These calculated values have been blurred a little, so none is exact

| Compound | Space group | System | Method | Remark | Result |
|---|---|---|---|---|---|
| HfZrO4 | Pc | La–vacancy defect pair (La_Hf–V_O), ordered alloy | approximate HSE06 | - | binding energy (positive if they attract) (between neutral defects) 4.13 eV |
| β-Ga2O3 | C2/m | Sn–O defect pair (Sn_Ga–O_i) | approximate HSE06 | Sn_Ga–O_i(+1) is lower with its parts further apart | binding energy (positive if they attract) (Sn_Ga(+1) + O_i(0) → Sn_Ga–O_i(+1)) 0.05 eV |
| wurtzite AlN | P63mc | Zn on Al's site next to a vacancy of N | approximate HSE06 | - | binding energy (positive if they attract) (Zn_Al(0) + v_N(+2) → Zn_Al–v_N(+2)) 2.27 eV |
| wurtzite GaN | P6_3mc | Li–Be defect pair (Li_Ga–Be_i) | approximate HSE06 | Li_Ga–Be_i(0) can rearrange into a lower defect; Li_Ga–Be_i(0) is lower with its parts further apart; Li_Ga–Be_i can rearrange into a lower defect | binding energy (positive if they attract) (Fermi level at the conduction band's bottom) 3.68 eV |
| HfO2 | Pca21 | Sc on Hf's site next to a vacancy of O | approximate HSE06 | - | binding energy (positive if they attract) (Sc_Hf(-1) + v_O(0) → Sc_Hf–v_O(-1)) 0 eV |
| beta-Si3N4 | P6_3/m | Mg–Ti defect pair (Mg_Si–Ti_Si) | approximate HSE06 | - | binding energy (positive if they attract) (Mg_Si(-1) + Ti_Si(0) → Mg_Si–Ti_Si(-1)) -0.14 eV |
| diamond-cubic Ge | - | Bi–P defect pair (Bi_Ge–P_Ge) | approximate HSE06 | - | binding energy (positive if they attract) (Bi_Ge(+1) + P_Ge(+1) + 2 e⁻ → Bi_Ge–P_Ge(0)) 0.24 eV |
| BN | F-43m | C on B's site next to O on N's site | approximate HSE06 | - | binding energy (positive if they attract) (Fermi level at the valence band's top) -1.76 eV |